Estimates, from a fitted model

# ML-estimated lattice thermal conductivity [W/(m K)]; ML-estimated Debye temperature [kelvins]; ML-estimated formation energy [eV/atom]; ML-estimated bulk modulus B [GPa]; ML-estimated modulus of rigidity [GPa]
FeEr2O = 6.1 270 -1.56 97 47.9
Mo3C = 18 530 -0.10 300 139
CrSnTe3 = 1.5 180 -0.31 33.2 16.6
Sb2GeSe4 = 0.57 200 -0.29 40.8 21.5
Cs0.96K0.04LaSiSe4 = 0.65 170 -1.52 20.4 11.8
NdSi2As2 = 5.8 330 -0.70 78 48.1
Ba3CoGeHO3 = 1.3 250 -1.99 55 29.6
MnTlSb3S6 = 0.8 190 -0.45 27.7 15.1